Surrogate-model predictions

| Formula | Symmetry | System | Method | Result |
|---|---|---|---|---|
| Y3Al5O12 | Ia-3d | interstitial As atoms carrying total charge +3, garnet | ML-HSE06 | migration energy 1.23 eV |
| zinc-blende GaSb | - | nearest-neighbor pair of an O_Sb substitution and substitutional N on the Sb sublattice | ML-HSE06 | complex binding energy with E_F at mid-gap 0.36 eV |